Q: What does ML-r²SCAN+rVV10 give for amorphous Zr57La24B16Ta3 oxide (remark: a learned potential made the glass)?
A: The formation energy relative to the pure elements is -3.54 eV per atom.

Q: What does ML-r²SCAN+rVV10 give for amorphous Si57Co39B4 oxide (remark: a learned potential made the glass)?
A: The formation energy relative to the pure elements is -2.58 eV per atom.

Q: What does ML-r2SCAN meta-GGA give for amorphous Ni-Fe-B-Ga (23 at.% Fe, 17 at.% B and 4 at.% Ga, balance Ni) (remark: a learned potential made the glass)?
A: The formation energy relative to the pure elements is -0.05 eV per atom.

Task: estimate the ML-r²SCAN+rVV10 result for amorphous Se-Sb-Te-Ga (25 at.% Sb, 15 at.% Te and 8 at.% Ga, balance Se) (remark: a learned potential made the glass).
Answer: formation energy relative to the pure elements -0.20 eV per atom